Neural-network predictions (not first-principles results)

amorphous 93ZrO$_2$·7Ta$_2$O$_5$; ML-r²SCAN+rVV10 (remark: a learned potential made the glass); density ρ 5.93 g cm⁻³
amorphous Si82Sc14Ti4; ML-DFT-r2SCAN (remark: a learned potential made the glass); density ρ 3.58 g cm⁻³
amorphous Fe80Si20 oxide; ML-r²SCAN+rVV10 (remark: a learned potential made the glass); density ρ 4.38 g cm⁻³
a-Ga$_9$As$_{16}$Te$_{75}$; ML-r²SCAN+rVV10 (remark: a learned potential made the glass); density ρ 5.50 g cm⁻³
amorphous Fe74P17B9; ML-DFT-r2SCAN (remark: a learned potential made the glass); density ρ 7.04 g cm⁻³
amorphous In83Y17 oxide; ML-r²SCAN+rVV10 (remark: a learned potential made the glass); density ρ 6.58 g cm⁻³
a-Si$_{0.79}$Sr$_{0.21}$O$_{1.151}$N$_{0.426}$; ML-r²SCAN+rVV10 (remark: a learned potential made the glass); density ρ 3.02 g cm⁻³
Fe$_{71}$Si$_{15}$B$_{14}$ amorphous alloy; ML-DFT-r2SCAN (remark: a learned potential made the glass); density ρ 6.91 g cm⁻³
a-Ge$_8$Te$_3$Se$_{61}$S$_{28}$; ML-r²SCAN+rVV10 (remark: a learned potential made the glass); density ρ 3.67 g cm⁻³
amorphous 64Nb$_2$O$_5$·19Al$_2$O$_3$·17La$_2$O$_3$; ML-r²SCAN+rVV10 (remark: a learned potential made the glass); density ρ 4.67 g cm⁻³
amorphous 56.1HfO$_2$·23.7B$_2$O$_3$·20.1P$_2$O$_5$; ML-r²SCAN+rVV10 (remark: a learned potential made the glass); density ρ 4.83 g cm⁻³
a-Ge$_7$As$_{51}$Te$_{42}$; ML-r²SCAN+rVV10 (remark: a learned potential made the glass); density ρ 5.23 g cm⁻³
amorphous Si61As32La7 oxide; ML-r²SCAN+rVV10 (remark: a learned potential made the glass); density ρ 3.09 g cm⁻³
amorphous Si79Ti10Co6B5 oxide; ML-r²SCAN+rVV10 (remark: a learned potential made the glass); density ρ 2.38 g cm⁻³
a-Si$_{0.49}$Y$_{0.38}$Ta$_{0.13}$O$_{1.099}$N$_{0.517}$; ML-r²SCAN+rVV10 (remark: a learned potential made the glass); density ρ 4.72 g cm⁻³
a-Fe$_{28}$Ge$_{47}$B$_{25}$; ML-DFT-r2SCAN (remark: a learned potential made the glass); density ρ 6.18 g cm⁻³
a-In$_{34}$Sb$_{26}$Se$_{40}$; ML-r²SCAN+rVV10 (remark: a learned potential made the glass); density ρ 5.85 g cm⁻³
amorphous As20Ge10Sb10Se60; ML-r²SCAN+rVV10 (remark: a learned potential made the glass); density ρ 4.51 g cm⁻³
a-Ge$_{10}$As$_5$Sb$_{19}$Te$_{66}$; ML-r²SCAN+rVV10 (remark: a learned potential made the glass); density ρ 5.70 g cm⁻³
amorphous As33Te32Se25S10; ML-r²SCAN+rVV10 (remark: a learned potential made the glass); density ρ 4.77 g cm⁻³
amorphous 63B$_2$O$_3$·37Al$_2$O$_3$; ML-r²SCAN+rVV10 (remark: a learned potential made the glass); density ρ 2.28 g cm⁻³
amorphous 81.7GeO$_2$·18.3Na$_2$O; ML-r²SCAN+rVV10 (remark: a learned potential made the glass); density ρ 3.82 g cm⁻³
a-Zr$_{0.47}$Al$_{0.25}$Ca$_{0.21}$Sr$_{0.07}$O$_{1.16}$N$_{0.29}$; ML-r²SCAN+rVV10 (remark: a learned potential made the glass); density ρ 4.34 g cm⁻³
Ta$_{48}$La$_{25}$Zr$_{13}$B$_{14}$ amorphous alloy; ML-DFT-r2SCAN (remark: a learned potential made the glass); density ρ 10.25 g cm⁻³
amorphous Y69Sr31 oxynitride with 29% N; ML-r²SCAN+rVV10 (remark: a learned potential made the glass); density ρ 4.79 g cm⁻³
amorphous Y96La4 oxide; ML-r²SCAN+rVV10 (remark: a learned potential made the glass); density ρ 5.13 g cm⁻³
a-Ge$_{41}$Sb$_{28}$Te$_{31}$; ML-r²SCAN+rVV10 (remark: a learned potential made the glass); density ρ 5.68 g cm⁻³
a-Si$_{0.65}$Al$_{0.35}$O$_{0.97}$N$_{0.57}$; ML-r²SCAN+rVV10 (remark: a learned potential made the glass); density ρ 2.83 g cm⁻³
amorphous 43.1Li$_2$O·46.2ZrO$_2$·10.8Sc$_2$O$_3$; ML-r²SCAN+rVV10 (remark: a learned potential made the glass); density ρ 3.92 g cm⁻³
amorphous 55ZnO·29SnO$_2$·16GeO$_2$; ML-r²SCAN+rVV10 (remark: a learned potential made the glass); density ρ 5.78 g cm⁻³
amorphous Si60Ni34P6 oxide; ML-r²SCAN+rVV10 (remark: a learned potential made the glass); density ρ 2.85 g cm⁻³
amorphous Al46Ti27Si27 oxide; ML-r²SCAN+rVV10 (remark: a learned potential made the glass); density ρ 3.05 g cm⁻³